Calculated results with some random noise added

Within approximate DFT-HSE06, a N interstitial paired with Nb incorporated on the Hf sublattice (N(i)–Nb(Hf)) in monoclinic hafnia in P21/c (remark: Nb_Hf–N_i can rearrange into a lower defect) is found to have a transition level above valence band (+4/+3) of 0.85 eV. N incorporated on the O sublattice paired with N incorporated on the O sublattice (N(O)–N(O)) in beta-gallium(III) oxide in C2/m was studied in approximate DFT-HSE06, where its transition level above valence band (+2/0) equals 1.88 eV.